Estimated by a model fitted to DFT

| Formula | Space group | Case | Theory | Remark | Result |
|---|---|---|---|---|---|
| ZB indium phosphide | - | complex formed by substitutional manganese on the indium site and an indium monovacancy | surrogate HSE06 | - | binding energy E$_{b}$ (positive if bound) for neutral pair from neutral constituents 0.32 eV |
| beta-silicon nitride | - | complex formed by substitutional magnesium on the silicon site and substitutional rhenium on the silicon site | ML-predicted HSE06 | - | binding energy E$_{b}$ (positive if bound) for neutral pair from neutral constituents 4.24 eV |
| zinc-blende ZnSe | No. 216 | complex formed by substitutional beryllium on the zinc site and the oxygen interstitial | ML-predicted HSE06 | shallow levels aren't counted | (+/0) level relative to the valence band maximum 0.08 eV |
| BN | P63/mmc | La migration by the interstitial mechanism, hexagonal, charge +1 | ML-r2SCAN | - | migration barrier 0.48 eV |